Wherever a method is named below, the value is a machine-learned estimate of what it would give, not a calculation or measurement. Some random noise has been added.

Surrogate r2SCAN predicts the segregation energy (final minus initial energy as the dopant leaves the semiconductor interior for the best interface site) for an interface between a-Y0.8Sr0.2O1.4 and Si(001) containing a single Ti interstitial (remark: an idealized interface; a learned potential made the glass) to be -1.60 eV.
Method: surrogate r2SCAN; property: interfacial dopant segregation energy; structure: the Be-on-Si substitution located at the Si(001)/TaIr3 boundary (remark: an idealized interface); value: -2.32 eV.
Question: For an interstitial Sc atom at the buried interface of a-Y2O3-covered Si(001) (remark: an idealized interface; a learned potential made the glass), what is the interface segregation energy (lowest-energy interface site minus semiconductor bulk site) in surrogate r2SCAN? Answer: about -3.1 eV.
If you need the segregation energy (minimum dopant energy over interface sites minus its energy within the semiconductor) for one O atom in an interstitial position at the interface between TaC and Si(110) (remark: an idealized interface), surrogate r2SCAN gives -0.3 eV.
For the bulk-to-interface segregation energy for H at an interstitial site at the interface of Sn on SiGe(110) (remark: an idealized interface), the surrogate r2SCAN value is about -1.0 eV.
